Surrogate-model predictions

ML-predicted HSE06 predicts that a nearest-neighbor pair of Sr in place of one Mg atom and F in place of one O atom in rock-salt MgO has a pair binding energy (F_O(+1) + Sr_Mg(0) + e⁻ → F_O–Sr_Mg(0)) of 0.44 eV. ML-estimated HSE06 gives the Mg_C-P_Si pair in 4H-SiC a binding energy (positive if they attract) (Mg_C(0) + P_Si(+1) → Mg_C–P_Si(+1)) of 1.31 eV. ML-HSE06 gives S on O's site next to S on O's site in α-quartz GeO2 a binding energy of the neutral pair of 0.17 eV. ML-predicted HSE06 gives the Ga_Sb-Sr_Ga pair in zinc-blende GaSb a binding energy with the Fermi level at mid-gap of 0.11 eV. ML-estimated HSE06 gives Ag on Sc's site next to a vacancy of O in cubic Sc2O3 a binding energy (positive if they attract) (between neutral defects) of 6.33 eV. estimated HSE06 gives the Li_Hf-P_O complex in monoclinic HfO2 (space group P21/c) (remark: shallow levels aren't counted) a transition level above valence band (+2/0) of 2.5 eV. ML-predicted HSE06 gives a nearest-neighbor pair of a Sn atom occupying a C site and substitutional La on the C sublattice in C (space group Fd-3m) (remark: shallow levels aren't counted) a +2/+1 level relative to the VBM of 0.43 eV. estimated HSE06 predicts that the C_O substitutional defect and a single Sr atom replacing Zr side by side in HfZrO4 (space group Pc) (an ordered alloy) (remark: shallow levels aren't counted) has a CBM-referenced depth of ε(-1/-2) of 2.09 eV. estimated r2SCAN gives Ta on the La site paired with a La vacancy, q = -2 in La2O3 (hexagonal) a hopping barrier for long-range diffusion of 2.05 eV. ML-estimated HSE06 gives C on Si's site next to Mg on Si's site in β-Si3N4 a binding energy (positive if they attract) (Fermi level at mid-gap) of 0.62 eV. ML-estimated HSE06 predicts that the H_i defect next to interstitial Ga in wurtzite GaN (space group P63mc) has a reaction energy gain for Ga_i(+3) + H_i(+1) → Ga_i–H_i(+4) of -0.98 eV. estimated HSE06 predicts that an interstitial Si atom and interstitial Mn on neighbouring sites in zircon, ZrSiO4 has a binding energy of the complex formed via Mn_i(0) + Si_i(-1) → Mn_i–Si_i(-1) of 1.84 eV. ML-r2SCAN predicts that the Fe interstitial in charge state +1 in Si2N2O (space group Cmc21) (orthorhombic) has a rate-limiting migration barrier of 0.46 eV. ML-HSE06 predicts that the nearest-neighbour configuration of the Li interstitial and the V_O defect in β-Ga2O3 has a complex binding energy with E_F at the conduction band's bottom of 0.17 eV. ML-estimated HSE06 gives the interstitial Sb atom with charge +1 in rhombohedral LiTaO3 a rate-limiting migration barrier of 1.06 eV. estimated HSE06 gives the K_Al substitutional defect and the Ga_N substitutional defect on neighbouring sites in wurtzite AlN a pair binding energy at total charge -3 of -0.47 eV. estimated HSE06 predicts that the Mn_Cu-P_O pair in cuprite Cu2O has a reaction energy gain for Mn_Cu(+1) + P_O(0) → Mn_Cu–P_O(+1) of 1.53 eV. ML-predicted HSE06 predicts that one Be atom in place of a host Zn atom with an interstitial N atom as its nearest neighbour in zinc-blende ZnS (remark: shallow levels aren't counted) has a +2/+1 ionization level above the VBM of 0.29 eV. ML-estimated HSE06 gives P on Zr's site next to interstitial Cu in monoclinic ZrO2 (remark: shallow levels aren't counted) a 0/-2 level relative to the VBM of 4.48 eV. ML-HSE06 gives Ge on Mo's site next to interstitial Fe in bulk 2H-MoS2 a complex binding energy with E_F at the conduction band's bottom of 1 eV. estimated HSE06 gives the nearest-neighbour configuration of one W atom in place of a host Sn atom and substitutional Zn on the Sn site in rutile SnO2 (space group P42/mnm) a E_B (neutral) of 4.99 eV. ML-HSE06 predicts that Ti on the Al site paired with a Cu_i interstitial in α-Al2O3 has a Fermi-level-dependent binding energy at the valence band's top of -1.2 eV. surrogate HSE06 predicts that the Ca_B-Sr_B pair in BN (space group F-43m) (remark: shallow levels aren't counted) has a transition level above valence band (-1/-2) of 2.88 eV. ML-predicted HSE06 predicts that the C_O-Co_i complex in bixbyite In2O3 has a binding energy for E_F pinned at the conduction band's bottom of 1.03 eV. estimated r2SCAN gives vacancy-mediated Ni_N (V_N partner) in WC-type TaN a kinetic barrier to long-range diffusion of 4.77 eV. ML-estimated r2SCAN predicts that vacancy-assisted As on Zn sites (with V_Zn), q = +1 in ZnSe (space group F-43m) (zinc-blende) has a diffusion barrier of 2 eV. ML-estimated HSE06 gives fluorine on the oxygen site beside beryllium on the gallium site in crystalline InGaZnO4, with Ga and Zn ordered in rows a fixed-charge binding energy for Be_Ga(0) + F_O(+1) → Be_Ga–F_O(+1) of 0.38 eV. ML-HSE06 predicts that Ge at a site normally held by In and Se occupying one P site side by side in zinc-blende InP has a binding energy when E_F lies at the valence band's top of -0.52 eV. surrogate HSE06 predicts that a nearest-neighbor pair of interstitial H and Re in place of one Ti atom in anatase (TiO2) has a binding energy for E_F pinned at mid-gap of -0.21 eV. ML-predicted HSE06 gives one B atom in place of a host Si atom and substitutional F on the Si site side by side in SiGe, ordered as zinc blende (the real alloy is random) an association energy for B_Si(-1) + F_Si(0) → B_Si–F_Si(-1) of 0.21 eV. ML-estimated HSE06 gives the 1NN complex of one F atom in place of a host As atom with O substituting for As in zinc-blende GaAs a fixed-charge binding energy for F_As(0) + O_As(-1) → F_As–O_As(-1) of 0.91 eV. surrogate HSE06 gives I atom at an interstitial site, q = +1 in hafnon, HfSiO4 a migration barrier of 0.38 eV.